Approximate values from a learned model for real and hypothetical materials (not first-principles results):

We ran ML-r2SCAN shifted to the HSE06 gap on BaZn2Cl6 in C2/m and found that its refractive index at long wavelengths is 1.7. We ran ML-r2SCAN meta-GGA on Y6TiZn2 in Immm and found that its interband ε2 (0.75 eV) is 47. We ran ML-r2SCAN meta-GGA on Ca3Mg2Ge4 in Fm-3m and found that its interband ε2 (1.25 eV) is 8. When La7Ga18Ag4Pd in F-43m is calculated with ML-r2SCAN meta-GGA, the Young's modulus is 98 GPa.